Estimates, from a fitted model

Columns: ML-estimated band gap [electronvolts]; ML-estimated average volume per atom [Å³/atom]; ML-estimated modulus of rigidity [gigapascals]; ML-estimated Debye temperature θ_D [K]
Ca₄Y₆O₁₃ is 5.69 14.35 64 491
SrReH₉ is 3.73 9.66 18 317
Cs₂GeO₆S is 5.78 18.56 14 234
La3CuSiO7 (space group P63) is 3.04 14.35 50 394
Ba₂MgP₂ is 1.37 29.8 22 239
Rb₂Cd₃(Fe₄O₇)₄ is 1.82 12.01 52 467
chromium disulfide is 0.86 16.58 45 382
Sn₀.₃TePb₀.₇ is 0.12 32.7 24 178
Cs₂In₃AgSe₆ is 1.79 32.8 11 151
Rb2Ba2S3O12 is 7.48 15.79 19 287
ZnAl0.4Ga1.6O4 is 4.84 10.23 90 583
potassium calcium trifluoride is 10.86 16.75 28 419
RbAuBr3.75Cl0.25 is 1.86 33.6 5.2 106
orthorhombic Co₃Mo₀.₁₆V₁.₈₄O₈ (space group #36) is 2.03 11.32 48 473
Na₁.₈K₀.₂PdO₃ is 1.51 11.66 48 420
Cd₀.₉Zn₀.₁S₀.₉Se₀.₁ is 2.38 24.7 19 221
Cs₂FeSe₂O is 1.24 31.2 9 149
orthorhombic K₂Pt₃S₄ (space group #70) is 1.87 23.6 9 144
SmCl₀.₉₇Br₀.₀₃O is 4.82 17.79 43 313
Na₃RhSO₆ is 2.61 11.88 33 416
Cu₀.₅GePb₁.₆₄₅Mn₀.₁₀₅S₄ is 1.44 23.3 19 205
TiSbRh is 1.44 18.61 58 332
La₀.₄Ti₁.₆O₂.₂₈N₀.₆₆ is 0.63 11.26 90 591
TlGdSe2 is 1.61 29.0 22 176